These calculated values have been blurred a little, so none is exact

Crystal; Symmetry; System; Method; Remark; Migration barrier within the (0 0 1) plane [eV]
rhombohedral Al₂O₃; R3̄c, No. 167; diffusion of the Mg_Al-V_Al complex, corundum, charge state -4; approximate HSE; "1 of the search's elastic bands or relaxations gave no result, which could hide a lower path; The guest and the vacancy have formal charges of one sign, so they may repel, and be kept together only by the definition"; 2.72